# Neural-network predictions (not first-principles results)

ML-r2SCAN+rVV10 predicts that P42/mnm GeO2(110) on Fd-3m Lu2Sn2O7(110) has a minimum distance across the interface d_min of 1.83 angstrom.
ML-DFT (r2SCAN) gives SrMgTe2O6 in No. 14 (300 K) a phonon frequency below which 90% of the heat is carried of 156 cm-1.